Surrogate-model predictions

| formula | functional | remark | result |
|---|---|---|---|
| cubic ZrC(100) on cubic KMgF₃(110) | ML-r2SCAN+rVV10 | this method failed a lab check: work of separation | separation work 0.81 J/m2 |
| R-3m RbHoS2(0001) on P-31m SrSb2O6(10-11) | ML-r2SCAN+rVV10 | - | separation work 0.34 J/m2 |
| orthorhombic Cr₃C₂(001) on CrB-type TaB(111) | ML-r2SCAN+rVV10 | - | separation work 4.95 J/m2 |
| cubic ScSe(100) on rock-salt InTe(100) | ML-r2SCAN+rVV10 | - | separation work 0.86 J/m2 |
| cubic FeCo(110) on cubic BaSnO₃(110) | ML-r2SCAN+rVV10 | this method failed a lab check: work of separation | separation work 2.5 J/m2 |
| P212121 BeO2H2(001) on I4/mmm Na4OI2(001) | ML-r2SCAN+rVV10 | - | separation work 0.47 J/m2 |
| Nb(110) on TiSi2(111) (C54 structure) | ML-r2SCAN+rVV10 | this method has passed no lab check, and failed one on pairs that react | ideal work of separation (W_sep) 3.73 J/m2 |
| hexagonal NbSe₂(0001) on orthorhombic Zr₃AlN(001) | ML-r2SCAN+rVV10 | - | separation work 2.55 J/m2 |
| hexagonal Ru(101̄0) on tetragonal TaAs(101) | ML-r2SCAN+rVV10 | - | separation work 4.31 J/m2 |
| rhombohedral MgTiO₃(101̄4) on cubic Y₂Ti₂O₇(110) | ML-r2SCAN+rVV10 | - | separation work 1.07 J/m2 |
| orthorhombic Pd₂B(010) on hexagonal Ru₂B₃(101̄0) | ML-r2SCAN+rVV10 | - | separation work 3.33 J/m2 |
| Bi(0001) bonded to NaCl(110) | ML-r2SCAN+rVV10 | this method failed a lab check: a work of adhesion's change between two substrates | ideal work of separation (W_sep) 0.25 J/m2 |
| rhombohedral YOF(0001) on rhombohedral MgAl₂Se₄(0001) | ML-r2SCAN+rVV10 | - | separation work 0.34 J/m2 |
| cubic PtSn₂(111) on α-Ta(111) | ML-r2SCAN+rVV10 | - | separation work 3.8 J/m2 |
| B2 YAg(110) on α-Ta(100) | ML-r2SCAN+rVV10 | - | separation work 2.67 J/m2 |
| hexagonal WC(112̄0) on orthorhombic RbO(011) | ML-r2SCAN+rVV10 | this method failed a lab check: work of separation | separation work 0.51 J/m2 |